Estimated by a model fitted to DFT

| Compound | Functional | Remark | Work of separation [J/m²] |
|---|---|---|---|
| Co(0001) on ReO3(110) (rhenium trioxide structure) | estimated r2SCAN+rVV10 | this method has passed no lab check, and failed one on pairs that react | 1.49 |
| I-4 Cu2ZnGeTe4(100) on Pnnm FeAs2(101) | estimated r2SCAN+rVV10 | - | 0.95 |